Surrogate-model predictions

ML-HSE06 predicts that La on Ti's site next to a vacancy of O in anatase TiO2 in I41/amd (remark: shallow levels aren't counted) has a depth of the +2/+1 level below the CBM of 2.78 eV.

ML-estimated HSE06 gives Be on Zr's site next to Hf on Zr's site in monoclinic ZrO2 a binding energy of the complex formed via Be_Zr(-2) + Hf_Zr(0) → Be_Zr–Hf_Zr(-2) of 0.08 eV.

surrogate HSE06 predicts that a vanadium interstitial next to Zn substituting for In in CuAu-type GaInAs2 (modeled as an ordered alloy) has a pair binding energy (positive means attraction) for (Zn_In–vanadium_i)^+2 from Zn_In^-1 + vanadium_i^+3 of 1.14 eV.

surrogate HSE06 gives Sn at a Si site paired with a V_Si vacancy in β-Si3N4 a binding energy (positive if they attract) (Sn_Si(0) + v_Si(0) + h⁺ → Sn_Si–v_Si(+1)) of 1.29 eV.

ML-r2SCAN gives As migration by the interstitial mechanism in GeO2 in P3121 (α-quartz, charge +1) an energy barrier for diffusion (excluding formation) of 0.91 eV.

ML-estimated HSE06 predicts that substitutional beryllium on the silicon sublattice beside boron in place of one silicon atom in silicon has a binding energy of the complex formed via B_Si(-1) + Be_Si(-2) + 2 h⁺ → B_Si–Be_Si(-1) of -0.11 eV.

estimated HSE06 predicts that a nearest-neighbor pair of a S_P substitution and an Al atom occupying a Ga site in 3C-GaP has an energy lowering upon pairing, Al_Ga(0) + S_P(+1) → Al_Ga–S_P(+1) of 0.07 eV.

ML-HSE06 predicts that an extra Cr atom between lattice sites immediately neighbouring an extra C atom between lattice sites in Hf0.5Zr0.5O2 in hafnia's polar orthorhombic form, with Hf and Zr in alternate (001) planes has a binding energy (Fermi level at the host's own trapped hole's level) of -2.3 eV.

ML-estimated r2SCAN predicts that Y_Sn–V_Sn pair in the -5 charge state in SnO2 (rutile) has a migration barrier of 2.74 eV.

ML-estimated HSE06 gives a complex of magnesium at an indium site and sulfur at an oxygen site in bixbyite In2O3 a binding energy of the neutral pair of 1.2 eV.

ML-estimated HSE06 gives the K_i defect and the Ge_Ga substitutional defect on neighbouring sites in wurtzite GaN a binding energy of the neutral pair of -0.34 eV.

ML-HSE06 predicts that F on Ge's site next to interstitial O in diamond-cubic Ge has a binding energy of the pair in charge state +1 of 1.15 eV.

surrogate HSE06 gives a nearest-neighbor pair of interstitial Ni and a Mg atom occupying a Zn site in cubic ZnTe a defect-pair binding energy for Mg_Zn(0) + Ni_i(+2) → Mg_Zn–Ni_i(+2) of 0.09 eV.

ML-estimated HSE06 gives a nearest-neighbor pair of an extra, interstitial N atom and Cl replacing a C atom in 4H-SiC (remark: shallow levels aren't counted) a -1/-2 charge-state transition energy above the VBM of 3.13 eV.

ML-HSE06 predicts that Mo occupying one Ga site paired with an interstitial Ni atom at nearest-neighbour distance in β-Ga2O3 in C2/m has a pair binding energy for a Fermi level at the conduction band's bottom of 0.36 eV.

surrogate HSE06 predicts that Ag on the Ca sublattice adjacent to the Sc_Ca substitutional defect in fluorite CaF2 has a complex binding energy with E_F at mid-gap of 0.58 eV.

ML-HSE06 predicts that Cl in place of one Se atom paired with Y replacing a Zn atom in zinc-blende ZnSe in F-43m has an equilibrium binding energy at the valence band's top of -0.28 eV.

ML-estimated HSE06 predicts that the 1NN complex of the Sr_La substitutional defect with As occupying one O site in hexagonal La2O3 in P-3m1 (remark: shallow levels aren't counted) has a +6/+4 transition level relative to the CBM (downward) of 4.15 eV.

surrogate HSE06 gives Li on Zr's site next to interstitial H in ZrSiO4 in I41/amd a binding energy (positive if they attract) (Li_Zr(0) + H_i(+1) → Li_Zr–H_i(+1)) of 1.04 eV.

ML-r2SCAN gives W on Al moving with a neighbouring V_Al carrying total charge 0 in Al2O3 in C2/m (θ-phase) a hopping barrier for long-range diffusion of 3.04 eV.

ML-estimated HSE06 predicts that interstitial Na paired with an O interstitial in alpha-quartz SiO2 in P3221 has an association energy for Na_i(+1) + O_i(-1) → Na_i–O_i(0) of 1.59 eV.

ML-predicted HSE06 predicts that the H_i defect with Ti occupying one Zn site as its nearest neighbour in zinc-blende ZnS has a binding energy of the complex formed via Ti_Zn(0) + H_i(+1) → Ti_Zn–H_i(+1) of 0.91 eV.

ML-estimated r2SCAN gives vacancy-mediated cadmium diffusion in TiSi2 in Fddd (C54, on Si's site, paired with a vacancy of Si) a hopping barrier for long-range diffusion of 1.34 eV.

estimated HSE06 gives a complex of Ga on the As sublattice and Ba substituting for Ga at nearest-neighbour separation in zinc-blende GaAs (remark: shallow levels aren't counted) a E(-1/-2) − E_VBM of 1.13 eV.

ML-predicted r2SCAN predicts that Ru(Si) diffusing via V(Si) in fluorite-type NiSi2 has an activation energy for migration of 2.04 eV.

surrogate HSE06 predicts that a La_Mg substitution next to interstitial nitrogen in MgO in Fm-3m has a complex binding energy, La_Mg(+1) + N_i(-1) → La_Mg–N_i(0) of 0.79 eV.

ML-HSE06 gives a nearest-neighbor pair of a Ni atom at an interstitial site and O replacing an As atom in cubic BAs a binding energy (positive if they attract) (O_As(-1) + Ni_i(0) → O_As–Ni_i(-1)) of 0.81 eV.

ML-HSE06 gives the Sn_C substitutional defect in the first coordination shell of the N interstitial in diamond a pair binding energy at total charge 0 of 0.49 eV.

ML-estimated HSE06 gives sulfur on the oxygen site paired with a potassium interstitial in cubic Y2O3 in Ia-3 a complex binding energy with E_F at mid-gap of 0.18 eV.

ML-r2SCAN gives Cu interstitial carrying total charge +2 in WSe2 (bulk 2H) an activation energy for migration of 0.74 eV.

ML-estimated r2SCAN predicts that the +4 state of the interstitial Sn atom in Si2N2O in Cmc21 (orthorhombic) has a migration barrier of 1.48 eV.

estimated HSE06 predicts that the nearest-neighbour pair of an interstitial N atom and interstitial Fe in monoclinic HfO2 has a binding energy (positive if they attract) (Fe_i(0) + N_i(-1) → Fe_i–N_i(-1)) of 1.17 eV.